# Machine-learning estimates for materials that may not exist (not calculations)

Ho(SeO3)Br [Pnma] | ML-r2SCAN+rVV10 | bulk modulus 45 GPa
ScZn [Cmcm], (0 1 0) surface | ML-r2SCAN | work function 3.2 eV
BaTaFe2B14 [P-3m1] | ML-r2SCAN | shear modulus 156 GPa
silicon phosphide [Cmc21], Se on the P site | ML-DD-RSH-CAM (remark: further charges may be stable) | transition level above valence band (0/-1) 1.7 eV
Mg2MnH4 [Cmcm] | ML-r2SCAN | electronic permittivity 6.4
Ba4Li4La3GaW4O24 [Cmme] | ML-r2SCAN | shear modulus 61 GPa
Hf2Zr4Sn3O18 [P-1] | ML-r2SCAN+rVV10 | predicted band gap 3.8 eV
In0.625Al0.375As0.5Sb0.5/In0.25Ga0.75As0.375Sb0.625 heterojunction on a (110) InAs substrate | ML-HSE06 with spin–orbit coupling (remark: this method failed a lab check) | hole barrier from the first layer into the second -0.2 eV